NaDyS2 in R-3m, #166 (at 300 kelvin) was studied in ML-r2SCAN+rVV10, where its isotopically pure lattice thermal conductivity equals 4.6 W/(m·K).